Learned estimates of DFT results

Compound  Symmetry  Case  Method  Remark  Acceptor ionization energy (0/-) [eV]
Ga6Tm5As9P10  R3m  Pd_Ga defect  ML-r2SCAN+rVV10 with HSE06 band edges  further charges may be stable; 4f levels left out  0.09
ScNa2IO6  R3  V_Na defect  ML-r2SCAN with HSE06 band edges  further charges may be stable  1.38
copper pyrovanadate  C2/c  v_V defect  ML-HSE06  further charges may be stable  1.71
MoS2  P63/mmc  Ni on Mo's site  ML-r2SCAN+rVV10 with HSE06 band edges  further charges may be stable  0.64
AlInZnTeSe3  P1  N_Te defect  ML-r2SCAN with HSE06 band edges  further charges may be stable  0.40
NaHf2As3O12  R-3c  Ru_As defect  ML-HSE06  further charges may be stable  3.67
AuCuCdRbO4  P-1  Rb_Au defect  ML-HSE06  further charges may be stable  1.00
SbIn3Se6  P21/m  Sn_Sb defect  ML-r2SCAN+rVV10 with HSE06 band edges  further charges may be stable  0.26
topaz-type Al2GeO4F2  -  S_F defect  ML-HSE06  further charges may be stable  3.86
yttrium scandate  P63cm  Fe_O defect  ML-r2SCAN with HSE06 band edges  further charges may be stable  3.81
BaSi2O2N2  Pbcn  C_N defect  ML-r2SCAN with HSE06 band edges  further charges may be stable  2.29
yttrium oxide  Pnma  N_O defect  ML-r2SCAN with HSE06 band edges  further charges may be stable  2.14
HfSr2O4  Fddd  Al_Hf defect  ML-HSE06  further charges may be stable  1.25
SnSrSb2  I-42d  Cr_Sn defect  ML-HSE06  further charges may be stable  0.12
alumina  C2/m  Ir_O defect  ML-HSE06  further charges may be stable  4.39